CrNi4Ir (P4/mmm) / ML-r2SCAN meta-GGA / plasmonic quality −ε1/ε2 at 633 nm: 0.48
NiPdPt2 (P4/mmm) / ML-r2SCAN meta-GGA / longitudinal sound speed: 4.56 km/s
Ta42Ti9Nb29 (P3m1) / ML-r2SCAN meta-GGA / interband ε2 (5 eV): 16.9
Al2PtAu6Sn (C2/m) / ML-r2SCAN meta-GGA / interband ε2 (5 eV): 5.31
C2H3RbS3 (P21/c) / ML-r²SCAN+rVV10 / longitudinal sound speed: 2.99 km/s
Ge(IO3)(OH) (Pnma), at T = 300 K / ML-r²SCAN+rVV10 / lattice thermal conductivity: 4.0 W/(m K)
Ac2MnF8 (C2/m) / ML-r²SCAN+U shifted to the HSE06 gap / onset of direct absorption at 1 per μm: 7.21 eV
Gd2NiRu3 (P63/mmc) / ML-r2SCAN meta-GGA / daylight through a 10 nm film: 15.2 %
Sc10Ge3As3 (P-62m) / ML-r2SCAN meta-GGA / lowest plasma frequency: 2.02 eV
Gd3GaS6 (Pnnm) / ML-r2SCAN meta-GGA / largest spin moment within a sphere: 7.07 μB
In4Ga3Sn2 (C2/c) / ML-r2SCAN meta-GGA / permittivity at 633 nm (ε1): -38.0
Zn7Rh6Au6 (P4/mmm) / ML-r2SCAN meta-GGA / cohesive energy: 3.58 eV/atom
Gd4PtGe (P4/mcc) / ML-r2SCAN meta-GGA / lowest plasmon: 13.2 eV
Sr5B4WO14 (P63cm) / ML-r²SCAN shifted to the HSE06 gap / refractive index at 589 nm (across c): 1.80
Ti6Pb2O (P-3m1), neutral vacant O site / ML-r2SCAN meta-GGA / change of the net moment by a vacancy: 0.008 μB
Li4FeH6 (R-3c) / ML-r²SCAN + SOC / valence spin splitting coefficient α: 0.0000 eV Å
La3Ir2CuIn3 (P-62m) / ML-r2SCAN meta-GGA (remark: probably metallic, and in good metals electrons carry most of the heat) / minimum lattice thermal conductivity: 0.509 W/(m K)
La3Pt8Zn (R3m) / ML-r2SCAN meta-GGA / interband ε2 (2 eV): 21.6
Ca6HfO8 (Fm-3m) / ML-r2SCAN meta-GGA / widest phonon gap: 21 cm-1
Y4SiSbSe2 (P2/m) / ML-r²SCAN+rVV10 / interband ε2 (5 eV): 8.34
NaEuCu2F8 (I422) / ML-r²SCAN shifted to the HSE06 gap / refractive index at 589 nm (across c): 1.54
MnSnSbO6 (Pc) / ML-r²SCAN+U / elastic constant (C13): 146 GPa
MnAsS2 (P21/m) / ML-r²SCAN+rVV10 / rms Fermi velocity: 2.97 ×10⁵ m/s
Ge(CO3)2 (Pa-3) / ML-DD-r²SCANH with spin-orbit coupling / excess of the least direct gap over the band gap by DD-r2SCANH: 0.020 eV